compound & space group & system & theory & remark & result \\
\hline
Ca4Ti3O9(OH)2 & Ama2 & - & ML-r2SCAN & - & hole mass 4.6 m₀ \\
TiNb2C(111) & Cmmm & - & ML-r2SCAN & - & work function φ 4.23 eV \\
tetragonal MgF2(110) on a tetragonal Sr3SiO5(100) substrate & - & - & ML-r2SCAN+rVV10 with HSE06 band edges & - & barrier height for holes going from MgF2 to Sr3SiO5 -4.97 eV \\
BaNiCuGe2(001) & I-4m2 & - & ML-r2SCAN & - & surface formation energy 0.81 J/m² \\
YTl8ZnAsW2O11 & P4/nmm & - & ML-r2SCAN & - & isotope-pure κph at T = 300 K, averaged over directions (BTE, r2SCAN) 0.81 W/m·K \\
CoSi2(110)/monolayer PtS2 & - & - & ML-r2SCAN+rVV10 & - & unrelaxed work of adhesion 1.09 J/m² \\
Sn3Ga2VO6 & Cmce & - & ML-r2SCAN+U & - & shear modulus 38.7 GPa \\
BeS & Fm-3m & (100) surface & ML-r2SCAN+rVV10 & - & ionization energy 5.81 eV \\
Re(10-10)/monolayer ZrS3 & - & - & ML-r2SCAN+rVV10 with HSE06 band edges & this method failed a lab check & φBn 0.12 eV \\
Hg3V2O6 & P4/n & - & ML-r2SCAN, quasi-harmonic to first order & - & r²SCAN orientation-averaged coefficient of linear thermal expansion at 300 K 13.4 ×10⁻⁶ K⁻¹ \\
glassy Zn0.42Sn0.39Si0.19O1.58 & - & - & ML-r2SCAN+rVV10 & a learned potential made the glass & mass per unit volume 5.41 g/cc \\
Lu4Ge2N & I4/mmm & (105) surface & ML-BEEF-vdW, on RPBE's structures & - & BEEF-vdW sulfur adsorption energy E_ads -3.36 eV \\
melt-quenched amorphous Zr0.41In0.35Sb0.24 & - & - & ML-r2SCAN & a learned potential made the glass & DC dielectric constant 20.8 \\
SrAuBi2 & Cmcm & - & ML-r2SCAN+rVV10 & - & bulk modulus 51.3 GPa \\
ScHf2Pd3 & P4/mmm & - & ML-r2SCAN & - & shear modulus 34.2 GPa \\
interface between Pt(001) and LiAlO2(100) & - & - & ML-r2SCAN+rVV10 with HSE06 band edges & - & φBn 3.06 eV \\
Sr3Ca2Y2As2Au3 & P31m & - & ML-r2SCAN & - & free-carrier plasma frequency 1.95 eV \\
amorphous La69Al21Ba5Hf5 oxide & - & - & ML-r2SCAN+rVV10 & a learned potential made the glass & mass per unit volume 5.87 g/cc \\
Zr12Cd2I21Cl3 & R3m & - & ML-r2SCAN+rVV10 & - & formation energy from the elements -1.12 eV per atom \\
SiCa on amorphous HfO2 & - & - & ML-r2SCAN & a learned potential made the glass & unrelaxed W_sep 2.46 J/m² \\
film of crystalline TaZrN2 on a-HfO2 & - & - & ML-r2SCAN & a learned potential made the glass & unrelaxed W_sep 1.23 J/m² \\
orthorhombic PbBr2(100) on a monoclinic Ga2O3(100) substrate & - & - & ML-r2SCAN+rVV10 with HSE06 band edges & - & barrier height for holes going from PbBr2 to Ga2O3 0.40 eV \\
glassy Te0.72As0.14Si0.07Se0.07 & - & - & an ML model of a learned potential & - & density (d) 5.26 g/cc \\
BeMgSi2As4 & I-4 & P on Si's site & an ML model of the study of a defect (r2SCAN, against HSE06's band edges) & further charges may be stable & mid-gap defect formation energy in the most favourable chemical-potential limit 1.06 eV \\
RuAg & P63/mmc & - & ML-r2SCAN & without LO-TO splitting & highest optical phonon frequency at Γ 236 1/cm \\
V4Ga23 & P63/mmc & Vac_Ga[0], Ga-rich & ML-r2SCAN & - & defect formation energy 0.28 eV \\
glassy Si0.6B0.37Te0.03O1.81 & - & - & ML-r2SCAN & a learned potential made the glass & DC dielectric constant 3.75 \\
HoMoN2 & Pnma & - & ML-r2SCAN & - & bulk modulus 241 GPa \\
GdCuGeC & P4/nmm & - & ML-r2SCAN & - & free-carrier plasma frequency 4.26 eV \\
Nb3Pt4Al8 & Fm-3m & - & ML-r2SCAN & - & bulk modulus 182 GPa \\
Ta5Ni4Ru6Au5 & Imm2 & - & ML-r2SCAN & - & estimated bandgap 0.00 eV \\
NdPd5Si(103) & P4/mmm & - & ML-RPBE & - & CO adsorption energy (RPBE) -1.39 eV \\